Surrogate-model predictions

Ti<sub>2</sub>GaN (0001) [P6<sub>3</sub>/mmc] deposited on Sb (0001) [R-3m]; estimated r2SCAN+rVV10; ideal work of separation: 2.1 J m-2
I41md TaAs(103) on Im-3m Ta(100); estimated r2SCAN+rVV10; ideal work of separation: 3.6 J m-2